orthorhombic MoNi3 (Cmmm); ML-DFT (r2SCAN); spectral reflectance R(λ) at 550 nm 66 %
AgSr3Zn3(BO3)3F4 (R3m), at 300 K; ML-DFT (r2SCAN); phonon frequency below which 50% of the heat is carried 50 cm^-1
ZrCoGa (P-62m); ML-DFT (r2SCAN); magnitude of the spin polarisation of the Fermi-level density of states 0 %
monoclinic Al5Mg6 (Cm); ML-DFT (r2SCAN); N(EF) 0.38 per eV per atom
monoclinic BeSb2 (P2_1/c); ML-r2SCAN shifted to the HSE06 gap; estimated absorption onset energy minus bandgap 0.32 eV
monoclinic GdH3Lu2O3 (P2_1); ML-r2SCAN shifted to the HSE06 gap; optical absorption edge at 10 μm⁻¹ (direct transitions only) 5.1 eV
tetragonal La2NSb (P4/nmm); ML-DFT (r2SCAN); ρ × λ (best axis) 337 ×10⁻¹⁶ Ω m²
triclinic GaO4ReTe (P-1); ML-r2SCAN+U shifted to the HSE06 gap; static refractive index n(0) 2.3
monoclinic Ca3MgMo20Ta16 (C2/m); ML-DFT (r2SCAN); imaginary part of the dielectric constant due to interband transitions at 0.5 eV 105
tetragonal LaO8TbV2 (I-4m2), absolute temperature 300 K; ML-DFT (r2SCAN); v_median of heat-carrying phonons 3.0 km s⁻¹
tetragonal Mo2N6Pm3 (I4/mmm); ML-DFT (r2SCAN); unscreened intraband plasma energy 3.7 eV
HgAl (P213); ML-DFT (r2SCAN); elastic anisotropy (universal index) 0.4